Estimated by a model fitted to DFT

According to estimated r2SCAN, the Ba_Ti-V_Ti pair, q = -6 in TiO2 (I41/amd) (anatase) has a migration barrier of 2.27 eV. At the ML-predicted r2SCAN level, vacancy-mediated Mn diffusion in Y2O3 (Ia-3) (bixbyite, on Y's site, paired with a vacancy of Y, charge -4) shows an activation energy for migration of 2.2 eV. According to ML-estimated r2SCAN, nitrogen migration by the interstitial mechanism in HfO2 (Pca21) (polar orthorhombic, charge -1) has a kinetic barrier to long-range diffusion of 0.98 eV. According to surrogate r2SCAN, Te-site C with an adjacent Te vacancy [0] in zinc-blende ZnTe has a hopping barrier for long-range diffusion of 1.89 eV.